formula & symmetry & case & theory & remark & result \\
\hline
LaPt$_{4}$Ga & No. 65 & neutral missing gallium atom, Ga-rich growth conditions & ML-r2SCAN & - & formation energy 2.32 eV \\
C2/m Al2O3(100) on R3c LiNbO3(11-20) & - & - & ML-r²SCAN+rVV10 with HSE06 band edges & - & valence band offset (film relative to the substrate) 0.86 eV \\
amorphous Ga55Y21Al15Ti9 oxynitride with 36% N & - & - & ML-r2SCAN & a learned potential made the glass & energy of formation (E$_{form}$) -2.13 eV per atom \\
AlAs/In$_{0.625}$Ga$_{0.375}$As$_{0.25}$P$_{0.75}$ heterojunction on a (110) Ge substrate & - & - & ML-HSE06+SOC & this method failed a lab check & conduction band offset (second layer relative to the first layer) -0.15 eV \\
amorphous YO$_{1.29}$N$_{0.14}$ in contact with InGaAs$_{2}$ & - & - & ML-r²SCAN with hybrid band edges & a learned potential made the glass; this method failed a lab check & conduction band offset (insulator minus the semiconductor) 2.30 eV \\
Mg$_{2}$C & No. 225 & molybdenum substitutional on carbon, optimal growth conditions for forming the defect & ML-r²SCAN with HSE06 band edges & further charges may be stable & ΔH$_{f}$ (E$_{F}$ = E$_{VBM}$ + E$_{g}$/2) 3.64 eV \\
LiNb(BO$_{3}$)$_{2}$ & No. 148 & (01$\bar{1}$2) slab, from the bulk band edges & ML-HSE06 & - & ionization potential (IP) 9.43 eV \\
Sr$_{0.5}$Pb$_{0.5}$TiO$_{3}$/NaTaO$_{3}$ heterojunction on a (001) NaTaO$_{3}$ substrate & - & - & an ML model of a dielectric-dependent hybrid+SOC & this method failed a lab check & valence band offset (first layer relative to the second layer) 1.58 eV \\
CdGa$_{3}$AgHg$_{2}$S$_{8}$ & No. 146 & neutral missing sulfur atom, S-rich growth conditions & ML-HSE06+D3 & - & formation energy 1.80 eV \\
Ni$_{3}$Co on top of amorphous HfO$_{2}$ & - & - & ML-r2SCAN & a learned potential made the glass & ideal work of separation with unrelaxed surfaces 2.01 J/m2 \\
Zr$_{4}$As$_{2}$O$_{13}$ & No. 5 & (130) slab & ML-r2SCAN & - & ionization potential (IP) 7.16 eV \\
amorphous silicon magnesium oxynitride (Si$_{0.73}$Mg$_{0.27}$O$_{0.957}$N$_{0.515}$) & - & - & ML-r²SCAN+rVV10 & a learned potential made the glass & dens. 2.77 g/cm³ \\
BaO(100)/BaSnO$_{3}$(110) & - & - & ML-r²SCAN+rVV10 with HSE06 band edges & - & valence band offset (film relative to the substrate) 2.25 eV \\
Sc$_{2}$Fe$_{3}$Ge$_{4}$ & No. 69 & Sc and Ge on each other's sites, charge: 0 & ML-r2SCAN & - & formation energy of a pair of neighbouring anti-site defects 2.14 eV \\
Sr$_{4}$As$_{2}$O(001) covered by PrCd(100) & - & - & ML-r²SCAN+rVV10 with HSE06 band edges & this method failed a lab check; 4f levels left out & barrier height Φ$_{Bn}$ 0.00 eV \\
amorphous B-Si (17 at.% Si, balance B) & - & - & ML-r2SCAN & a learned potential made the glass & dens. 4.43 g/cm³ \\
Rh(100)/MoSSe monolayer (Se side down) contact & - & - & ML-r²SCAN+rVV10 & - & work of separation without relaxation 1.57 J/m2 \\
Mn$_{2}$Pt$_{5}$In & No. 55 & - & ML-r2SCAN & - & mean linear CTE at 300 K 10.4 ×10⁻⁶ K⁻¹ \\
Ni$_{7}$ZnP$_{2}$ & No. 139 & - & ML-r2SCAN & without LO-TO splitting & highest Γ-point phonon frequency 408 cm⁻¹ \\
Rb$_{3}$Ge$_{2}$PaS$_{6}$ & No. 12 & - & ML-HSE06 & - & predicted bandgap energy 2.40 eV \\
Pt$_{3}$Ba on top of amorphous ZrO$_{2}$ & - & - & ML-r2SCAN & a learned potential made the glass & ideal work of separation with unrelaxed surfaces 1.70 J/m2 \\
Ba$_{2}$SrIn$_{2}$ & No. 12 & - & ML-r2SCAN & - & predicted bandgap energy 0.00 eV \\
RbSbSiO$_{5}$ & No. 33 & - & ML-r2SCAN & - & electron band mass 0.48 m_e \\
Na$_{4}$GeSe$_{4}$ & No. 218 & (100) slab & ML-RPBE & - & RPBE adsorption energy of S 0.49 eV \\
Ti & No. 194 & dilute Ru solute & ML-r2SCAN & - & E$_{sol}$ relative to the pure solute element -0.23 eV \\
RhO$_{2}$/CdZnTe$_{2}$(001) contact & - & - & ML-r²SCAN with HSE06 band edges & this method failed a lab check & barrier height Φ$_{Bn}$ 1.28 eV \\
SiSb$_{2}$S$_{4}$ bilayer & - & - & ML-r²SCAN+rVV10 & this method failed a lab check & work of separation 0.282 J/m2 \\
YPO$_{4}$ & No. 141 & - & ML-r2SCAN & - & bulk modulus B$_{0}$ 153 GPa \\
Pd$_{2}$VS$_{3}$ & No. 11 & - & ML-HSE06 & - & predicted bandgap energy 0.00 eV \\
MgAl$_{9}$In$_{2}$Ni$_{3}$ & No. 4 & - & ML-r2SCAN & - & shear modulus G 56 GPa \\
Zr$_{2}$Rh/Si(111) contact, with interfacial In & - & - & ML-r²SCAN with HSE06 band edges & this method failed a lab check & barrier height Φ$_{Bn}$ 0.42 eV \\
Al$_{2}$CoAuGa$_{4}$ & No. 38 & - & ML-r2SCAN & - & heat of formation -0.19 eV per atom \\